Machine-learning estimates, not calculations

bixbyite Sc2O3, V_Sc-Na_i complex / ML-HSE06 / energy gain upon v_Sc(-3) + Na_i(+1) → v_Sc–Na_i(-2): 2.43 eV
zinc-blende InP, Lu at an In site next to a Lu_In substitution / estimated HSE06 / binding energy for Lu_In(0) + Lu_In(0) → Lu_In–Lu_In(0): -0.03 eV
wurtzite AlN, Fe_Al-Na_Al complex / estimated HSE06 / pair binding energy for a Fermi level at mid-gap: 0.26 eV
alpha-quartz SiO2, nearest-neighbour configuration of one C atom in place of a host Si atom and Na substituting for Si / ML-HSE06 / fixed-charge binding energy (q = -3): 1.12 eV
hexagonal La2O3, nearest-neighbour configuration of Na at a site normally held by La and P at a site normally held by La / estimated HSE06 / complex binding energy for total charge +2: 0.71 eV
zinc-blende ZnS, Na interstitial beside substitutional La on the Zn sublattice / ML-estimated HSE06 / pair binding energy at total charge +2: -0.29 eV
zinc-blende SiGe in F-43m, bismuth on the silicon site paired with sulfur in place of one germanium atom, an ordered alloy / ML-estimated HSE06 / Fermi-level-dependent binding energy at the conduction band's bottom: 1.33 eV
m-ZrO2, complex of magnesium at a zirconium site and tin on the zirconium site / surrogate HSE06 / binding energy (Fermi level at the conduction band's bottom): -0.41 eV
wurtzite GaN, Nb_Ga substitutional defect next to an extra F atom between lattice sites / surrogate HSE06 / defect-pair binding energy for Nb_Ga(+1) + F_i(-1) → Nb_Ga–F_i(0): 1 eV
HfZrO4 in Pc, W on Hf's site next to interstitial Li, an ordered alloy / surrogate HSE06 / energy released by the reaction W_Hf(+2) + Li_i(+1) → W_Hf–Li_i(+3): 0.03 eV
cubic BN, C_B-Zr_B pair / surrogate HSE06 / energy lowering upon pairing, C_B(-1) + Zr_B(-1) → C_B–Zr_B(-2): 1.9 eV
monoclinic HfO2, complex of Nb at a Hf site and Nb in place of one Hf atom / ML-HSE06 (remark: shallow levels aren't counted) / transition level above valence band (+2/+1): 3.51 eV